These calculated values have been blurred a little, so none is exact

Compound & Symmetry & Case & Theory & Remark & Result \\
\hline
zincblende Si0.5Ge0.5 & No. 216 & V(Si)–B(Si) complex, ordered mixed crystal & approximate DFT-HSE06 & B_Si–v_Si(-3) can rearrange into a lower defect; B_Si–v_Si can rearrange into a lower defect; B_Si(-1) can rearrange into a lower defect & pair binding energy (> 0 is attractive) for B(Si)¹⁻ + V(Si)²⁻ → (B(Si)–V(Si))³⁻ -0.98 eV \\
AlN (aluminum nitride) & - & V(N)–Ca(Al) complex & approximate DFT-HSE06 & - & Ec − ε(1−/0) 1.07 eV \\
Mo & - & vacancy-assisted diffusion of substitutional silver on molybdenum sites & approximate DFT-r2SCAN & - & migration barrier for 3D diffusion 1.9 eV \\
orthorhombic HfO2 (hafnium oxide) & No. 29 & Si(Hf) & approximate DFT-HSE06 & - & ε(2−/1−) − Ev 5.23 eV \\
monoclinic ordered Hf0.5Zr0.5O2 & No. 7 & Si(Hf)–C(O) complex, ordered mixed crystal & approximate DFT-HSE06 & - & pair binding energy (> 0 is attractive) for neutral defects 1.75 eV \\
low quartz (SiO2) & - & Hf(Si)–Hf(Si) complex & approximate DFT-HSE06 & - & pair binding energy (> 0 is attractive) for Fermi level at the conduction band minimum 0.61 eV \\
GaN (gallium nitride) & - & Be(Ga)–As(N) complex & approximate DFT-HSE06 & As_N–Be_Ga can rearrange into a lower defect & Ec − ε(1−/0) 1.95 eV \\
4H-SiC & P63mc & Si on C's site next to interstitial C & approximate DFT-HSE06 & at or just beyond a band edge in HSE06 & ε(2−/0) − Ev 3.82 eV \\
β-Si3N4 & No. 176 & P(Si)–C(N) complex & approximate DFT-HSE06 & - & pair binding energy (> 0 is attractive) for Fermi level at the valence band maximum -0.43 eV \\
2H-MoS2 & No. 194 & H(i)–Re(Mo) complex & approximate DFT-HSE06 & the donor level of Re_Mo is probably too deep & pair binding energy (> 0 is attractive) for Re(Mo)¹⁺ + H(i)¹⁺ → (Re(Mo)–H(i))²⁺ -0.61 eV \\
monoclinic InGaZnO4 (indium gallium zinc oxide) & No. 10 & W(In)–Sn(Ga) complex, ordered mixed crystal & approximate DFT-HSE06 & Sn_Ga–W_In(+4) can rearrange into a lower defect; Sn_Ga–W_In(+4) may not be converged; Sn_Ga–W_In(+3) can rearrange into a lower defect & ε(3+/4+) − Ev 1.05 eV \\
rutile TiO2 & No. 136 & H(i)–Nb(Ti) complex & approximate DFT-HSE06 & sensitive to the host's soft mode & pair binding energy (> 0 is attractive) for neutral defects -0.18 eV \\